Formula, Space group, Case, Functional, Remark, Result
In0.125Ga0.875As0.8125P0.1875–SiGe (Ge fraction 0.09375) heterointerface grown on GaAs(001), -, -, ML-HSE06 with spin–orbit coupling, this method failed a lab check, electron barrier from the first layer into the second -0.53 eV
K3GaSe3, Pm-3, -, ML-HSE06 hybrid DFT, -, estimated band gap 3.14 eV
As4O6, Fd-3m, substitutional Cl on the O site (Cl_O), "an ML model of the study of a defect (r2SCAN+rVV10, against HSE06's band edges)", further charges may be stable, "defect's formation energy in mid-gap, under the growth that favours it 1.59 eV"
Zr3Au/AlGaN2(10-10) interface, -, -, ML-r2SCAN meta-GGA, -, interface energy -0.50 J/m²
Mg5Al6Se14, C2/m, -, ML-r2SCAN meta-GGA, -, bulk modulus 37.0 GPa
Gd7Mg2AlO2 (110), P2, -, ML-r2SCAN meta-GGA, -, work function 3.08 eV
Ta2Ni/GaP(110) interface, -, -, ML-r2SCAN meta-GGA, -, interface energy 0.60 J/m²
"non-crystalline Ga–Ge–As–Se (7 at.% Ga, 39 at.% Ge, 24 at.% As and 30 at.% Se)", -, -, ML-r2SCAN+rVV10, a learned potential made the glass, Young's modulus 41.4 GPa